MoN-terminated MoN (11$\bar{2}$0) covered by Bi (0001)
functional: ML-r2SCAN+rVV10
remark: this method failed a lab check
work of separation: 1.26 J/m2

tetragonal BaSe$_3$ (101)/β-TeO$_3$ (01$\bar{1}$2) stack
functional: ML-r2SCAN+rVV10 with HSE06 band edges
valence band offset (BaSe$_3$ relative to TeO$_3$): 2.40 eV

glassy Al–Ge–W–In–O (21.7 at.% Al, 7.1 at.% Ge, 5 at.% W, 1.8 at.% In and 64.4 at.% O)
functional: ML-r²SCAN
remark: a learned potential made the glass
static dielectric constant: 8.9

BP (boron monophosphide) (No. 186), Si dopant on a B site
functional: ML-HSE
remark: further charges may be stable
(+1/0) CTL above the VBM: 1.66 eV

glassy Si–Mg–Al–Y–O–N (26.8 at.% Si, 6.5 at.% Mg, 2.3 at.% Al, 2.7 at.% Y, 50 at.% O and 11.7 at.% N)
functional: ML-r2SCAN with HSE06's shift
remark: a learned potential made the glass; this method failed a lab check
predicted optical band gap (Tauc): 5.60 eV

glassy Si–B–Mg–Bi–O (15.2 at.% Si, 13.3 at.% B, 5.7 at.% Mg, 3.8 at.% Bi and 61.9 at.% O)
functional: ML-r2SCAN+rVV10
remark: a learned potential made the glass
energy of formation ΔE$_f$: -2.66 eV per atom

melt-quenched amorphous CoSi (atomic ratio Co:Si = 65:35)
functional: ML-r²SCAN
remark: a learned potential made the glass
energy of formation ΔE$_f$: -0.19 eV per atom

ZnAlSbTe (No. 31)
functional: ML-HSE
ion-clamped dielectric constant: 8.6

Ca5ZnO6 (C2/m), temperature: 300
functional: ML-r²SCAN
directionally averaged lattice thermal conductivity κ$_l$ at 300 K for a monoisotopic composition (Peierls–Boltzmann equation, r2SCAN): 2.23 W/m·K

P2/c InNbO4(110) on P-3m1 Sm2O2S(01-11)
functional: ML-r2SCAN+rVV10 with HSE06 band edges
remark: 4f levels left out
valence band offset (InNbO$_4$ relative to Sm$_2$O$_2$S): -1.74 eV

GeO$_2$ (germanium(IV) oxide) (No. 182), (10$\bar{1}$1) surface plane, from the bulk band edges
functional: ML-HSE
ionisation energy: 10.06 eV

MgZr2S5 (Cmcm), Zr on Mg's site, in the growth that favours it most
functional: ML-r2SCAN with HSE06 band edges
remark: further charges may be stable
ΔH$_f$ (E$_F$ = E$_{VBM}$ + E$_g$/2): -1.00 eV

Zn$_2$SnSiN$_4$ (No. 31), Al dopant on a Zn site
functional: ML-r2SCAN with HSE06 band edges
remark: further charges may be stable
(+1/0) CTL above the VBM: 2.52 eV

Ti$_2$Al$_3$ (No. 43), (Al_Ti + Ti_Al) defect complex, charge: 0
functional: ML-r²SCAN
total energy change on exchanging the positions of two nearby atoms: 1.67 eV

HfMo2 on InAlP2(001)
functional: ML-r2SCAN with HSE06 band edges
remark: this method failed a lab check
φ$_{Bn}$: 0.95 eV

Ti$_4$VGa$_3$ (No. 139), (112) surface plane
functional: ML-r²SCAN
specific surface energy: 2.08 J/m2